# Surrogate-model predictions for materials that may not exist (not first-principles results)

1. Ta2SbIrO8 in I41/a: ML-r²SCAN effective hole mass 3.3 m₀
2. C17H13F3O2Mo in P-1: ML-r²SCAN+rVV10 effective hole mass 20.3 m₀
3. Mg5SSe4 in I4/m: ML-r²SCAN+rVV10 effective hole mass 0.89 m₀
4. FeRhWO6 in P-31c: ML-r²SCAN effective hole mass 3.17 m₀
5. K2TlSbTe3 in P-1: ML-r²SCAN effective hole mass 1.65 m₀
6. K3Rb5Tl2Ag5N5O20 in P-1: ML-r²SCAN effective hole mass 2.60 m₀
7. K3RbO2F2 in Cmmm: ML-r²SCAN+rVV10 effective hole mass 6.4 m₀
8. Ca3ZnTe4 in I-42m: ML-r²SCAN+rVV10 effective hole mass 1.66 m₀
9. Bi2UO6 (bismuth uranate) in Immm: ML-r²SCAN effective hole mass 1.24 m₀
10. LiInMoO5 in C2/c: ML-r²SCAN effective hole mass 3.3 m₀
11. PbCeHf2O8 in I-4m2: ML-r²SCAN effective hole mass 1.89 m₀
12. SrLaScO4 in Cmc2_1: ML-r²SCAN effective hole mass 2.97 m₀
13. KVPb2Au2O7 in P-1: ML-r²SCAN effective hole mass 1.31 m₀
14. Ag2Hf(InO3)2 in Pmna: ML-r²SCAN effective hole mass 2.20 m₀
15. K3HfO2(GeN)4 in P-1: ML-r²SCAN effective hole mass 1.16 m₀
16. SrMnO2 in P-42_1m: ML-r²SCAN+U effective hole mass 4.6 m₀